BaHBr(001)/trigonal SiO2(10-11) interface, coincidence cell 2 by ML-r2SCAN+rVV10 with HSE06 band edges → valence band discontinuity ΔEv (positive if higher in BaHBr) 3.12 eV
InGaAs2(100) [zincblende (110)]/rhombohedral Al2O3(01-12) interface by ML-r2SCAN+rVV10 with HSE06 band edges → valence band discontinuity ΔEv (positive if higher in InGaAs2) 3.72 eV
I4/mmm Ba3In2O6(001) on P42/n Ag4SiO4(111) by ML-r2SCAN+rVV10 with HSE06 band edges → valence band discontinuity ΔEv (positive if higher in Ba3In2O6) -0.22 eV
ScF3(110)/GdGaO3(100) interface, coincidence cell 2 by ML-r2SCAN+rVV10 with HSE06 band edges (remark: 4f levels left out) → valence band discontinuity ΔEv (positive if higher in ScF3) -2.71 eV
PbClF(001)/Cu2O(110) interface, coincidence cell 2 by ML-r2SCAN+rVV10 with HSE06 band edges → valence band discontinuity ΔEv (positive if higher in PbClF) -3.31 eV
MgCl2(0001)/orthorhombic CsPbBr3(010) interface by ML-r2SCAN+rVV10 with HSE06 band edges → valence band discontinuity ΔEv (positive if higher in MgCl2) -3.30 eV
SrTiO3(100)/CdP2(010) interface by ML-r2SCAN+rVV10 with HSE06 band edges → valence band discontinuity ΔEv (positive if higher in SrTiO3) -2.28 eV
Na2O(110)/LuNbO4(010) interface by ML-r2SCAN+rVV10 with HSE06 band edges → valence band discontinuity ΔEv (positive if higher in Na2O) 1.21 eV
AlN(11-20)/Te2O5(001) interface by ML-r2SCAN+rVV10 with HSE06 band edges → valence band discontinuity ΔEv (positive if higher in AlN) 0.77 eV
CaTiO3(010)/ScAuSn(110) interface by ML-r2SCAN+rVV10 with HSE06 band edges → valence band discontinuity ΔEv (positive if higher in CaTiO3) -3.84 eV
CdCl2(0001)/Rb2PtS2(001) interface by ML-r2SCAN+rVV10 with HSE06 band edges → valence band discontinuity ΔEv (positive if higher in CdCl2) -4.36 eV
P-421m BaS3(001) on P-1 Mg2V2O7(001) by ML-r2SCAN+rVV10 with HSE06 band edges → valence band discontinuity ΔEv (positive if higher in BaS3) 2.23 eV
Li3N(10-10)/Nb3N5(001) (Cmcm) interface by ML-r2SCAN+rVV10 with HSE06 band edges → valence band discontinuity ΔEv (positive if higher in Li3N) 0.38 eV
MgBr2(0001)/Ge(110) interface, coincidence cell 2 by ML-r2SCAN+rVV10 with HSE06 band edges → valence band discontinuity ΔEv (positive if higher in MgBr2) -3.34 eV
BeSiN2(010)/Ba2BiSbO6(10-11) interface by ML-r2SCAN+rVV10 with HSE06 band edges → valence band discontinuity ΔEv (positive if higher in BeSiN2) -0.93 eV
Y2SiO5(20-1)/Ag2BaS2(0001) interface by ML-r2SCAN+rVV10 with HSE06 band edges → valence band discontinuity ΔEv (positive if higher in Y2SiO5) -1.88 eV
Fm-3m BaS(100) on F-43m InSb(111)A by ML-r2SCAN+rVV10 with HSE06 band edges → valence band discontinuity ΔEv (positive if higher in BaS) -2.20 eV
Ia-3 Lu2O3(100) on Ibam Ba2ZnSb2(010) by ML-r2SCAN+rVV10 with HSE06 band edges → valence band discontinuity ΔEv (positive if higher in Lu2O3) -3.90 eV
C2/m Zn2V2O7(021) on F-43m ZnTe(110) by ML-r2SCAN+rVV10 with HSE06 band edges → valence band discontinuity ΔEv (positive if higher in Zn2V2O7) -3.06 eV
K3P(0001)/CaH2(001) interface, coincidence cell 2 by ML-r2SCAN+rVV10 with HSE06 band edges → valence band discontinuity ΔEv (positive if higher in K3P) 1.96 eV
I-42d MgSiAs2(101) on Pm-3m BaSnO3(100) by ML-r2SCAN+rVV10 with HSE06 band edges → valence band discontinuity ΔEv (positive if higher in MgSiAs2) 2.48 eV
P21/m HfSe3(001) on Fm-3m Rb2S(110) by ML-r2SCAN+rVV10 with HSE06 band edges → valence band discontinuity ΔEv (positive if higher in HfSe3) -0.06 eV
cubic BN(110)/CaCd2As2(0001) interface by ML-r2SCAN+rVV10 with HSE06 band edges → valence band discontinuity ΔEv (positive if higher in BN) -3.68 eV
AlP(110)/HgCdTe2(100) [zincblende (110)] interface by ML-r2SCAN+rVV10 with HSE06 band edges → valence band discontinuity ΔEv (positive if higher in AlP) -0.73 eV